Neither calculated nor measured, every value below is a machine-learned model's estimate of what the named method would find. Some random noise has been added.

The predicted total neutral-cluster binding energy for the vacancy-dopant cluster Ga3AsV in diamond cubic Si (Fd-3m), using ML-estimated HSE06, is about 6.0 eV.
Going by ML-estimated r2SCAN+rVV10, the interfacial work of separation (both surfaces relaxed, impurity retained by the one that binds it more strongly) for NiAl(110) deposited over boron at 9.5 atoms per nm² on VSi₂(112̄1) (remark: this method has passed no lab check, and failed one on pairs that react) should be 2.8 J/m².
Checked the ML-estimated r2SCAN+rVV10 film-substrate work of separation (including relaxation, with the impurity remaining on the surface where it is more stable) for the Ni(001)/Pd-terminated PdCoO₂(0001) interface with oxygen impurities at 3.1e14 cm⁻² (remark: this method has passed no lab check, and failed one on pairs that react) and got 4.2 J/m².
The predicted relaxed separation work (lower of the values for leaving the impurity on the film or on the substrate) for Mo(110) on Mo-terminated SrMoO₃(001) with 4.8 carbon atoms per square nanometre where the two meet (remark: not checked against measurements), using ML-estimated r2SCAN, is 1.9 J/m².
If ML-estimated HSE06 is used for In on B's site next to interstitial Zr in BN (F-43m), the resulting association energy (neutral defects, isolated defects minus complex) is 0.6 eV.
Note that the ML-estimated r2SCAN interfacial work of separation (both surfaces relaxed, impurity retained by the one that binds it more strongly) for Pd(111) bonded to tetragonal zirconia-type ZrO₂(001) with chlorine at an areal density of 5.2 nm^-2 in between (remark: not checked against measurements) is 0.1 J/m².
